Learned estimates of DFT results for real and hypothetical materials

cubic CaGaInZn in #216 by ML-DFT-r2SCAN → volume-normalized absorption cross section of a small nanosphere in water (700–1350 nm) 1.60 μm²/μm³
Ba3Pd8 in Immm by ML-DFT-r2SCAN → volume-normalized absorption cross section of a small nanosphere in water (700–1350 nm) 5.11 μm²/μm³
monoclinic O8Pd2Zr in #12 by ML-DFT-r2SCAN → volume-normalized absorption cross section of a small nanosphere in water (700–1350 nm) 7.28 μm²/μm³
monoclinic La2SrTe4Y in #10 by ML-r2SCAN+rVV10 → volume-normalized absorption cross section of a small nanosphere in water (700–1350 nm) 27.5 μm²/μm³
tetragonal Ir15Pd7Y4Zn28 in #139 by ML-DFT-r2SCAN → volume-normalized absorption cross section of a small nanosphere in water (700–1350 nm) 4.88 μm²/μm³
tetragonal GeMg5Zn in #123 by ML-DFT-r2SCAN → volume-normalized absorption cross section of a small nanosphere in water (700–1350 nm) 3.73 μm²/μm³
La3Si2 in R-3 by ML-DFT-r2SCAN → volume-normalized absorption cross section of a small nanosphere in water (700–1350 nm) 5.07 μm²/μm³
cubic Ge12Ti4Zn in #229 by ML-DFT-r2SCAN → volume-normalized absorption cross section of a small nanosphere in water (700–1350 nm) 3.28 μm²/μm³